Compound	Space group	Theory	Electron DOS mass m_de [m_0]
InAlP2S8	P222	ML-r2SCAN+rVV10	7